Values estimated by a neural network:

We ran ML-r²SCAN+rVV10 on tetragonal K2HgO2(001) on top of rhombohedral MgTiO3(0001) and found that its interface dipole potential is -2.49 eV.
We ran ML-r²SCAN+rVV10 on tetragonal TlInSe2(100) on top of rhombohedral Al2O3(0001) and found that its interface dipole potential is -0.10 eV.
We ran ML-r²SCAN+rVV10 on P-3m1 SnSe2(0001) on F-43m ZnS(111)B, fit 4 and found that its interface dipole potential is -0.37 eV.
When TiSi2(001) [Cmcm] on top of cubic AlAs(110) is calculated with ML-r²SCAN+rVV10, the interface dipole potential is -0.04 eV.
We ran ML-r²SCAN+rVV10 on cementite-type Cr3C(011) on top of hexagonal MoTe2(0001) and found that its interface dipole potential is 0.09 eV.
We ran ML-r²SCAN+rVV10 on rhombohedral RbErO2(0001) on top of hexagonal ZnO(10-10) and found that its interface dipole potential is -3.07 eV.
When orthorhombic SrSn(010) on top of monoclinic ZnV2O6(001) is calculated with ML-r²SCAN+rVV10, the interface dipole potential is -2.72 eV.
When hexagonal Si3N4(11-20) on top of rhombohedral Bi2Te2Se(0001) is calculated with ML-r²SCAN+rVV10, the interface dipole potential is 1.31 eV.
We ran ML-r²SCAN+rVV10 on cubic BaO(100) on top of cubic Dy2O3(110) and found that its interface dipole potential is -0.98 eV.
When cubic AlAs(100) on top of tetragonal ZnGeP2(100) is calculated with ML-r²SCAN+rVV10, the interface dipole potential is 0.57 eV.
When hexagonal BaAgSb(0001) on top of tetragonal HfO2(101) is calculated with ML-r²SCAN+rVV10, the interface dipole potential is -0.90 eV.
When cubic LaCd(100) on top of pyroxene-type BiGaO3(001) is calculated with ML-r²SCAN+rVV10, the interface dipole potential is -1.69 eV.
We ran ML-r²SCAN+rVV10 on anti-ThCr2Si2-type Gd2BiO2(101) on top of orthorhombic GeSe(100) and found that its interface dipole potential is -1.53 eV.
We ran ML-r²SCAN+rVV10 on R-3 MgPSe3(0001) on P-1 Mg2V2O7(001) and found that its interface dipole potential is -0.10 eV.
We ran ML-r²SCAN+rVV10 on tetragonal AgInS2(101) on top of tetragonal Ba2ZrO4(001) and found that its interface dipole potential is 2.65 eV.
When hexagonal WS2(0001) on top of orthorhombic OsAs2(010) is calculated with ML-r²SCAN+rVV10, the interface dipole potential is -0.06 eV.
We ran ML-r²SCAN+rVV10 on cubic NaBr(100) on top of tetragonal CuInSe2(110) and found that its interface dipole potential is -0.91 eV.
When I4/mmm Y2BiO2(103) on I-42d AgAlSe2(110) is calculated with ML-r²SCAN+rVV10, the interface dipole potential is -1.42 eV.
We ran ML-r²SCAN+rVV10 on P21/m Nb2Se3(10-1) on P63mc ZnO(10-10) and found that its interface dipole potential is -0.16 eV.
We ran ML-r²SCAN+rVV10 on cubic ZrIr3(110) on top of orthorhombic Ca2SnO4(010) and found that its interface dipole potential is 0.45 eV.
We ran ML-r²SCAN+rVV10 on cubic TbNiSb(110) on top of cubic Y2O3(110) and found that its interface dipole potential is 1.94 eV.
When bcc Nb(110) on top of orthorhombic Sc2Te3(001) is calculated with ML-r²SCAN+rVV10, the interface dipole potential is 0.10 eV.
We ran ML-r²SCAN+rVV10 on pyrite-type PdSb2(110) on top of c-BN(110), coincidence cell 2 and found that its interface dipole potential is -0.55 eV.
We ran ML-r²SCAN+rVV10 on cubic Mg2Sn(111) on top of trigonal Si3N4(10-10) and found that its interface dipole potential is -1.07 eV.